Compound & Space group & Method & Result \\
\hline
Sc4Ir5In & P4/mmm & ML-r2SCAN meta-GGA & plasma frequency 3.30 eV \\
Sn2Co2Y & P21/m, no. 11 & ML-r2SCAN meta-GGA & plasma frequency 2.39 eV \\
Al4Rh5Mo31 & P4/mmm, no. 123 & ML-r2SCAN meta-GGA & plasma frequency 3.16 eV \\
Ti5S8 & C2/m & ML-r2SCAN meta-GGA & plasma frequency 2.14 eV \\
Al2MgSr & Cmcm, no. 63 & ML-r2SCAN meta-GGA & plasma frequency 3.64 eV \\
In4Co5Ni & P4/mmm, no. 123 & ML-r2SCAN, from the Fermi surface & mean plasma frequency 3.41 eV \\
Ag2MnSi3 & P6/mmm & ML-r2SCAN meta-GGA & plasma frequency 3.69 eV \\
GdNpS4 & Imm2 & ML-r2SCAN+rVV10 & plasma frequency 1.27 eV \\
AgGeZn & Cm, no. 8 & ML-r2SCAN meta-GGA & plasma frequency 6.09 eV \\
PtCu6In7Ca7Li8 & Cmcm, no. 63 & ML-r2SCAN meta-GGA & plasma frequency 3.49 eV \\
Ag4Al24Sc8La3 & P-31m, no. 162 & ML-r2SCAN meta-GGA & plasma frequency 2.63 eV \\
Pd5Mg7Sr & Imm2, no. 44 & ML-r2SCAN meta-GGA & plasma frequency 4.43 eV \\
Cu6In3Ca3O2 & C2/m, no. 12 & ML-r2SCAN meta-GGA & plasma frequency 3.86 eV \\
InAlPm6Sr4 & Fmmm, no. 69 & ML-r2SCAN meta-GGA & plasma frequency 1.72 eV \\
Sc7Zr3Y3N12 & P3, no. 143 & ML-r2SCAN meta-GGA & plasma frequency 3.40 eV \\
NiTi3 & Cmmm, no. 65 & ML-r2SCAN meta-GGA & plasma frequency 3.35 eV \\
NdNpSi2Pt3Rh3 & Amm2 & ML-r2SCAN meta-GGA & plasma frequency 2.50 eV \\
Hf4Bi2SbP & P-3m1 & ML-r2SCAN meta-GGA & plasma frequency 2.31 eV \\
ZrLaTa2B4 & Pmm2 & ML-r2SCAN meta-GGA & plasma frequency 3.66 eV \\
LaFeSb2 & P4/nmm & ML-r2SCAN meta-GGA & plasma frequency 3.30 eV \\
TlDy6S4 & P3m1 & ML-r2SCAN meta-GGA & plasma frequency 2.38 eV \\
Ag2Pt7Sr3 & R-3m, no. 166 & ML-r2SCAN meta-GGA & plasma frequency 3.20 eV \\
Rh4Ru & R-3m, no. 166 & ML-r2SCAN, from the Fermi surface & mean plasma frequency 8.53 eV \\
SnPb2Y & Cmcm, no. 63 & ML-r2SCAN, from the Fermi surface & mean plasma frequency 4.93 eV \\